Estimated by a model fitted to DFT

ML-predicted HSE06 predicts that an interstitial Cu atom adjacent to Al on the La sublattice in hexagonal La2O3 in P-3m1 has a binding energy for all-neutral constituents of 0.83 eV.
ML-HSE06 predicts that boron replacing an aluminum atom paired with magnesium on the aluminum site in zinc-blende AlAs in F-43m has a pair binding energy for a Fermi level at mid-gap of 0.09 eV.
estimated HSE06 gives Be on Ge's site next to Ga on Ge's site in diamond-cubic Ge in Fd-3m a fixed-charge binding energy (q = -2) of -0.43 eV.
ML-HSE06 gives a Sc atom occupying a Sn site beside Hf on the Sn site in litharge-type SnO a binding energy (positive if they attract) (between neutral defects) of 0.06 eV.